Estimates, from a fitted model

# ML-estimated bandgap [electron volts]; ML-estimated melting temperature [kelvin]; ML-estimated shear modulus [GPa]
Cs<sub>2</sub>SrSi<sub>3</sub>Se<sub>8</sub>, 2.9 1004 9.5
CsCu<sub>2</sub>TaS<sub>4</sub>, 2.7 1216 13.9
Zn6Br2S5, 2.9 1242 21.9
B3CsO9Zn4, 3.2 1310 25.5
Tl<sub>4</sub>Hf<sub>3</sub>Se<sub>14</sub>, 1.1 1103 15.0
Sn3AsSe4Br, 1.4 833 14.0
CaMgP<sub>3</sub>O<sub>2</sub>N<sub>5</sub>, 5.3 1544 74
Sr2N0.94O0.06F, 2.4 1726 38.2
La<sub>3</sub>ZnInS<sub>7</sub>, 2.8 1557 27.3
CaHf<sub>9</sub>MgZnN<sub>14</sub>, 2.4 2422 116
Ba<sub>3</sub>DyYS<sub>6</sub>, 2.7 1943 29.3
Rb<sub>0.95</sub>Cs<sub>0.05</sub>Br, 7.0 937 6.4
CsYbP<sub>2</sub>S<sub>7</sub>, 2.3 1071 11.1
InP<sub>0.92</sub>Sb<sub>0.08</sub>, 1.2 1204 32.3
Sr0.1Cd0.9Se, 1.9 1424 14.6
CaSe<sub>12</sub>Ga<sub>2</sub>Te<sub>2</sub>Si, 1.7 886 13.1
Li0.95Na0.05Mn2O4, 1.2 1557 41.5
Na<sub>2</sub>Y<sub>2</sub>Sc<sub>2</sub>Mo<sub>6</sub>O<sub>19</sub>, 1.2 1666 74
Cs<sub>2</sub>Si<sub>3</sub>HgSe<sub>8</sub>, 2.4 916 9.5
CuAl3As0.6P1.4Se2 (P-4m2), 2.1 1617 36.8
P<sub>0.02</sub>As<sub>0.98</sub>I<sub>3</sub>, 2.4 369 6.2
Rb<sub>3</sub>Fe<sub>6</sub>BeCl<sub>15</sub>, 3.0 768 9.7
Rb<sub>3</sub>Bi<sub>2</sub>Cl<sub>9</sub>, 3.0 848 7.8
Al<sub>2</sub>CaMnS<sub>6</sub>, 2.6 1284 23.9
Gd<sub>0.12</sub>Lu<sub>1.88</sub>O<sub>3</sub>, 5.7 2641 74
Al0.92Ga0.08P, 2.5 2128 48.1
TbSe<sub>0.2</sub>Cr<sub>0.8</sub>O<sub>3</sub>, 2.8 2191 90
K<sub>2</sub>PtO<sub>2</sub>, 2.1 1280 30.8
Hf<sub>0.5</sub>Ti<sub>0.5</sub>Se<sub>2</sub>, 0.31 1457 23.6
NaIn(ClO<sub>3</sub>)<sub>4</sub>, 6.1 496 11.0
KGaTe<sub>2</sub>, 1.6 1040 11.9
Er<sub>2</sub>MgO<sub>4</sub>, 5.8 2379 71